Surrogate-model predictions

| crystal | method | remark | result |
|---|---|---|---|
| CsCl-type SmRh(100)/hexagonal holmium(10-11) | ML-estimated r2SCAN+rVV10 | - | work of separation per unit area 3.92 J/m2 |
| tetragonal Hf3Si2(110)/orthorhombic phosphorus pentoxide (100) | ML-estimated r2SCAN+rVV10 | this method failed a lab check: work of separation | work of separation per unit area 1 J/m2 |
| Fm-3m LaMg3(110) on Ia-3 Y2O3(110) | ML-estimated r2SCAN+rVV10 | this method failed a lab check: work of separation | work of separation per unit area 1.33 J/m2 |
| fcc copper(111)/trigonal Hf2N2S(0001) | ML-estimated r2SCAN+rVV10 | this method failed a lab check: work of separation | work of separation per unit area 1.74 J/m2 |
| R-3c Ni3C(11-23) on I41/amd Sn(110) | ML-estimated r2SCAN+rVV10 | - | work of separation per unit area 2.74 J/m2 |
| cubic HfRu(100)/monoclinic Ni3Sn4(20-1) | ML-estimated r2SCAN+rVV10 | - | work of separation per unit area 3.43 J/m2 |
| Co(0001) on Hf-ended SrHfO3(010) (orthorhombic perovskite structure) | ML-estimated r2SCAN+rVV10 | this method failed a lab check: a work of adhesion's change between two substrates | interface separation energy 1.52 J/m2 |
| rock-salt terbium arsenide (100)/bcc niobium(110) | ML-estimated r2SCAN+rVV10 | - | work of separation per unit area 2.5 J/m2 |
| cubic indium arsenide (100)/zinc-blende zinc telluride (100) | ML-estimated r2SCAN+rVV10 | - | work of separation per unit area 2.24 J/m2 |
| tetragonal pentatantalum trisilicide (110)/cubic titanium cobalt antimonide (110) | ML-estimated r2SCAN+rVV10 | this method failed a lab check: work of separation | work of separation per unit area 3.24 J/m2 |
| pyrite cobalt disulfide (100)/rhombohedral La2GeI2(0001) | ML-estimated r2SCAN+rVV10 | this method failed a lab check: work of separation | work of separation per unit area 0.33 J/m2 |
| hexagonal nickel arsenide (10-11)/fcc rhodium(111) | ML-estimated r2SCAN+rVV10 | - | work of separation per unit area 3.52 J/m2 |
| Fm-3m CaF2(110) on R3m RbIO3(11-20) | ML-estimated r2SCAN+rVV10 | - | work of separation per unit area 0.49 J/m2 |
| cubic Ni3Ge(110)/sillenite Bi12GeO20(110) | ML-estimated r2SCAN+rVV10 | this method failed a lab check: work of separation | work of separation per unit area 1.69 J/m2 |
| cubic HfW2(100)/hexagonal gallium nitride (10-10) | ML-estimated r2SCAN+rVV10 | this method failed a lab check: work of separation | work of separation per unit area 3.51 J/m2 |
| P-3m1 HfTe2(0001) on P-3m1 CaO2H2(0001) | ML-estimated r2SCAN+rVV10 | this method failed a lab check: work of separation | work of separation per unit area 0.24 J/m2 |
| Ag(001) on HfO2(100) (polar orthorhombic hafnia structure) | ML-estimated r2SCAN+rVV10 | this method failed a lab check: a work of adhesion's change between two substrates | interface separation energy 0.73 J/m2 |
| Pm-3m Ti3AlC(111) on Pm-3m KZnF3(110) | ML-estimated r2SCAN+rVV10 | this method failed a lab check: work of separation | work of separation per unit area 1.93 J/m2 |
| C49 zirconium disilicide (001)/hexagonal rhenium(10-10) | ML-estimated r2SCAN+rVV10 | - | work of separation per unit area 3.97 J/m2 |
| hexagonal Mo2GaC(10-10)/cubic lithium telluride (110) | ML-estimated r2SCAN+rVV10 | this method failed a lab check: work of separation | work of separation per unit area 0.82 J/m2 |
| Im-3m V(110) on Im-3m Fe(111) | ML-estimated r2SCAN+rVV10 | - | work of separation per unit area 5.37 J/m2 |
| hexagonal thulium(0001)/trigonal CaZn2As2(0001) | ML-estimated r2SCAN+rVV10 | this method failed a lab check: work of separation | work of separation per unit area 2.27 J/m2 |
| B2 ErMg(110)/orthorhombic disilicon dinitride oxide (110) | ML-estimated r2SCAN+rVV10 | this method failed a lab check: work of separation | work of separation per unit area 2.95 J/m2 |
| L12 VRh3(111)/trigonal SrZn2P2(0001) | ML-estimated r2SCAN+rVV10 | this method failed a lab check: work of separation | work of separation per unit area 2.41 J/m2 |
| fcc silver(110)/cubic ScPt3(111) | ML-estimated r2SCAN+rVV10 | - | work of separation per unit area 2.52 J/m2 |
| hexagonal lanthanum(0001)/tetragonal zinc germanium phosphide (110) | ML-estimated r2SCAN+rVV10 | this method failed a lab check: work of separation | work of separation per unit area 2.45 J/m2 |
| Fm-3m Au(111) on Fm-3m ThN(111) | ML-estimated r2SCAN+rVV10 | - | work of separation per unit area 3.41 J/m2 |
| rhombohedral KNdTe2(0001)/cubic cadmium telluride (111)A | ML-estimated r2SCAN+rVV10 | - | work of separation per unit area 0.4 J/m2 |
| monoclinic hafnium tritelluride (001)/hexagonal thulium(10-10) | ML-estimated r2SCAN+rVV10 | - | work of separation per unit area 2.16 J/m2 |
| monoclinic niobium ditelluride (10-1)/CsCl-type TmTl(110) | ML-estimated r2SCAN+rVV10 | - | work of separation per unit area 1.18 J/m2 |
| orthorhombic copper monotelluride (001)/rhombohedral scandium chloride (0001) | ML-estimated r2SCAN+rVV10 | this method failed a lab check: work of separation | work of separation per unit area 0.2 J/m2 |
| tetragonal PaAs2(001)/hexagonal tantalum disilicide (10-10) | ML-estimated r2SCAN+rVV10 | - | work of separation per unit area 1.97 J/m2 |